Crystal; Space group; System; Method; Remark; (0/−) thermodynamic transition level below the conduction band edge [eV]
ordered ZnTe0.125Se0.875; F-43m; bromine at the selenium position (Br_Se); ML-hybrid DFT (HSE06); further charges may be stable; 0.01
ordered Sc0.25Ga0.75N; Cm; iron at the gallium position (Fe_Ga); ML-hybrid DFT (HSE06); further charges may be stable; 0.61
Li4GeO4; Cmcm; F on O's site; ML-r²SCAN with HSE06 band edges; further charges may be stable; 1.68
FrKLi8Ta2O10; P21; Ta on Li's site; ML-hybrid DFT (HSE06); further charges may be stable; 0.79
K2MgH4; I4/mmm; promethium at the potassium position (Pm_K); ML-hybrid DFT (HSE06); "further charges may be stable; 4f levels left out"; 0.22
silver copper sulfide; Pnma; phosphorus at the sulfur position (P_S); ML-hybrid DFT (HSE06); further charges may be stable; 1.06
calcium metaantimonate; P-31m; carbon at the antimony position (C_Sb); ML-hybrid DFT (HSE06); further charges may be stable; 2.68
Ge3TeSe2; P3m1; carbon at the tellurium position (C_Te); ML-hybrid DFT (HSE06); further charges may be stable; 0.60